Compound & Symmetry & Case & Theory & Remark & Result \\
\hline
interface of CaZrS3 with AgNbO3, pseudomorphic on AgNbO3(001) & - & - & an ML model of a dielectric-dependent hybrid with spin–orbit coupling & this method failed a lab check & valence band offset ΔEv (positive if lower in AgNbO3) -0.95 eV \\
β-Al1.25In0.25Ga0.5O3/β-Al0.75Ga1.25O3 on β-Ga2O3(001) & - & - & an ML model of a dielectric-dependent hybrid with spin–orbit coupling & this method failed a lab check & conduction band offset ΔEc (positive if lower in β-Al1.25In0.25Ga0.5O3) -0.03 eV \\
monoclinic ZrAgRbS3 & #11 & Rb vacancy (V_Rb), in the growth that favours it most & ML-r2SCAN+rVV10 with HSE06 band edges & further charges may be stable & formation energy (EF = Eg/2) 0.07 eV \\
triclinic C8H24N6NiO4 & #2 & - & ML-r2SCAN+rVV10 & - & hole effective mass mh* 11.7 m₀ \\
ZnGdCoO4 & P4/nmm & - & ML-HSE06 & - & high-frequency dielectric constant 5.00 \\
tetragonal Pd8B & #139 & - & ML-r²SCAN & - & E_form -0.10 eV per atom \\
ScNP4 & P21/m & (100) surface & ML-RPBE & - & DFT (RPBE) adsorption energy for O* -0.29 eV \\
monoclinic ZnCu2SiTe2S2(100) surface & #5 & - & ML-r²SCAN & - & r²SCAN adsorption energy of NH3 -0.83 eV \\